Learned estimates of DFT results for real and hypothetical materials (not calculations)

ML-DFT (r2SCAN) run on LuGa3O6 (space group R3) finished: electron effective mass = 0.30 m₀
ML-r2SCAN+rVV10 run on fülöppite (Pb3Sb8S15) finished: electron effective mass = 0.70 m₀
ML-r2SCAN+rVV10 run on C12H14ClPdN2 (space group P-1) finished: electron effective mass = 10.7 m₀
ML-HSE06 with spin-orbit coupling where it matters, over all directions run on CrRhO3 (space group R3c) finished: electron effective mass = 1.65 m₀
ML-r2SCAN+U run on Ca2V2Cu2P4O19 (space group P-1) finished: electron effective mass = 12.6 m₀
ML-r2SCAN+rVV10 run on RbSi4O3SF9 (space group P-1) finished: electron effective mass = 0.67 m₀
ML-DFT (r2SCAN) run on SrAg2Ge6PbO16 (space group Pnma) finished: electron effective mass = 0.40 m₀
ML-r2SCAN+rVV10 run on TlCaZnCl5 (space group C2/c) finished: electron effective mass = 1.08 m₀
ML-r2SCAN+rVV10, without spin-orbit coupling, over all directions run on Cd2Be8Se7O3 (space group P1) finished: electron effective mass = 0.34 m₀
ML-DFT (r2SCAN) run on NaAlSe2 (space group Cmc21) finished: electron effective mass = 0.261 m₀
ML-DFT (r2SCAN) run on Sm2OSF2 (space group P63/m) finished: electron effective mass = 1.23 m₀
ML-r2SCAN+rVV10 run on Bi2Rh2Ga2O3Cl8 (space group P63/m) finished: electron effective mass = 1.34 m₀